All results below come from a machine-learned surrogate that estimates what the named method would give; none is a calculation or measurement. Some random noise has been added.

The ML-predicted r2SCAN value of the interfacial dopant segregation energy for N on a host lattice site at the boundary between Si(001) and a film of HfH2 (remark: an idealized interface) is -3.1 eV.
The table lists the ML-predicted HSE06 total association energy (energy released when the vacancy and all dopants come together, all species neutral) for the As2SnV complex in germanium as 3.67 eV.
Based on ML-predicted r2SCAN, the relaxed work of separation for Ti-ended Mn5Si3-type Ti5Si3(0001) coated with Ta(110), with an amount of N equivalent to 0.67 ML at the boundary (remark: not checked against measurements) is estimated at 2.8 J/m2.
For the binding energy (neutral pair relative to its separate neutral parts, positive if bound) of the first-neighbour pair formed by Cr occupying one Si site and Ta at an interstitial site in SiGe, ordered as zinc blende (the real alloy is random), ML-predicted HSE06 yields 2.9 eV.
Applied to P substituting for Si and Cd at a site normally held by Ge in adjacent positions in the SiGe, ordered as zinc blende (the real alloy is random) lattice, ML-predicted HSE06 gives the pair dissociation energy (energy needed to split the neutral pair into isolated neutral defects) as 1.9 eV.
Based on ML-predicted r2SCAN+rVV10, the relaxed work of separation for Pb(001)/Si-ended A15-type Mo3Si(110) with C at 3/4 monolayer coverage between film and substrate (remark: this method has passed no lab check, and failed one on pairs that react) is estimated at 1.1 J/m².
